Neural-network predictions for real and hypothetical materials (not calculations).

ML-r²SCAN+U gives Sr₂ScNpO₆ (P2₁/c, no. 14) (at 300 K) a κ_L (isotopically pure) of 4 W/m·K. ML-DFT-r2SCAN predicts that La₂WO₆ (P2₁2₁2₁, no. 19) (at 300 K) has a κ_L (isotopically pure) of 1.9 W/m·K. ML-r²SCAN+rVV10 gives Ga4AsP3 (Pmn21) an average lattice thermal conductivity κ_L at 300 K without isotope scattering (Boltzmann transport equation, r2SCAN) of 56 W/m·K. ML-r²SCAN+U gives FeInGaF6 (C2) (at 300 K) a κ_L (isotopically pure) of 0.9 W/m·K. ML-DFT-r2SCAN predicts that HfZr2Zn2Cu2Pd2O14 (I-4) (at 300 K) has a κ_L (isotopically pure) of 5 W/m·K. ML-DFT-r2SCAN predicts that Fr₄Cs₄Be₃Hg₃O₁₀ (P2₁, no. 4) (at 300 K) has a κ_L (isotopically pure) of 0.4 W/m·K. ML-r²SCAN+rVV10 predicts that Cs₃Y₃ZnHg₂Se₉ (Cmcm, no. 63) (at 300 K) has a κ_L (isotopically pure) of 0.8 W/m·K. ML-r²SCAN+U predicts that RaCu₂O₅ (P1, no. 1) (at 300 K) has a κ_L (isotopically pure) of 2.9 W/m·K. ML-r²SCAN+U gives BaCuO₂ (barium cuprate) (P3₁21, no. 152) (at 300 K) a κ_L (isotopically pure) of 2.8 W/m·K. ML-DFT-r2SCAN gives Cu₂Bi₃SbTe₂S₅ (P-1, no. 2) (at 300 K) a κ_L (isotopically pure) of 0.9 W/m·K. ML-r²SCAN+rVV10 predicts that Ba₂SiHg₂GeS₈ (P1, no. 1) (at 300 K) has a κ_L (isotopically pure) of 0.7 W/m·K. ML-r²SCAN+rVV10 predicts that K2S2 (P-62m) (at 300 K) has a κ_L (isotopically pure) of 1.8 W/m·K. ML-DFT-r2SCAN predicts that MgCd₂Te₂Se (Pbam, no. 55) (temperature: 300) has an average lattice thermal conductivity κ_L at 300 K without isotope scattering (Boltzmann transport equation, r2SCAN) of 2.7 W/m·K. ML-r²SCAN+rVV10 gives CdF₂ (cadmium fluoride) (P3m1, no. 156) (at 300 K) a κ_L (isotopically pure) of 2.8 W/m·K. ML-r²SCAN+rVV10 gives TlHgPF6 (Cm) (at 300 K) a κ_L (isotopically pure) of 0.6 W/m·K. ML-DFT-r2SCAN gives Ba2GdSbO6 (P42mc) (at 300 K) a κ_L (isotopically pure) of 2.0 W/m·K. ML-DFT-r2SCAN gives Na2ZnS2 (Ibam) an average lattice thermal conductivity κ_L at 300 K without isotope scattering (Boltzmann transport equation, r2SCAN) of 1.4 W/m·K. ML-DFT-r2SCAN predicts that CaMgB₄H₁₆ (P6₃/mmc, no. 194) (at 300 K) has a κ_L (isotopically pure) of 1.9 W/m·K. ML-DFT-r2SCAN predicts that AgBaBSe3 (P21/c) (at 300 K) has a κ_L (isotopically pure) of 0.4 W/m·K. ML-DFT-r2SCAN predicts that Ba₂GaH₇ (P4₁, no. 76) (at 300 K) has a κ_L (isotopically pure) of 2.1 W/m·K. ML-DFT-r2SCAN gives LaY₃Hf₃Mo₁₈S₃₀ (P2, no. 3) an average lattice thermal conductivity κ_L at 300 K without isotope scattering (Boltzmann transport equation, r2SCAN) of 1.3 W/m·K. ML-DFT-r2SCAN gives KBa₂IO₆ (R-3, no. 148) an average lattice thermal conductivity κ_L at 300 K without isotope scattering (Boltzmann transport equation, r2SCAN) of 0.9 W/m·K. ML-r²SCAN+U gives Mn₂Zn₉Ni₃Sn₆Bi₂O₃₃ (P-3m1, no. 164) (at 300 K) a κ_L (isotopically pure) of 4 W/m·K. ML-DFT-r2SCAN gives CaPtGa₂O₅ (Pnma, no. 62) an average lattice thermal conductivity κ_L at 300 K without isotope scattering (Boltzmann transport equation, r2SCAN) of 5 W/m·K. ML-r²SCAN+rVV10 predicts that Cd₅Si₄GeAs₁₀ (I-4, no. 82) (at 300 K) has a κ_L (isotopically pure) of 6 W/m·K. ML-DFT-r2SCAN predicts that CaTiO₃ (calcium titanate) (C2/c, no. 15) (at 300 K) has a κ_L (isotopically pure) of 3 W/m·K. ML-r²SCAN+U gives VN₂O₇ (P2₁/c, no. 14) (at 300 K) a κ_L (isotopically pure) of 1.3 W/m·K. ML-DFT-r2SCAN predicts that Al₇In₂H₃N₁₀ (P-1, no. 2) has an average lattice thermal conductivity κ_L at 300 K without isotope scattering (Boltzmann transport equation, r2SCAN) of 23 W/m·K. ML-DFT-r2SCAN gives CdPdF6 (R-3) (at 300 K) a κ_L (isotopically pure) of 2.9 W/m·K. ML-DFT-r2SCAN gives YAl₂N₃ (P-3m1, no. 164) (at 300 K) a κ_L (isotopically pure) of 9 W/m·K. ML-r²SCAN+rVV10 gives Li₉Tm₂Te₂As₃Se₁₃ (Pmn2₁, no. 31) an average lattice thermal conductivity κ_L at 300 K without isotope scattering (Boltzmann transport equation, r2SCAN) of 0.9 W/m·K. ML-DFT-r2SCAN gives Ra₃Sr₉Hf₂O₁₆ (R3, no. 146) (at 300 K) a κ_L (isotopically pure) of 2.0 W/m·K.